# Surrogate-model predictions for real and hypothetical materials (not simulated directly)

[ML-r2SCAN] crystalline Ta–a-HfSiO4 interface (remark: a learned potential made the glass): unrelaxed work of separation = 2.56 J/m²
[ML-r2SCAN] NbRh6Hf [Amm2]: shear modulus = 119 GPa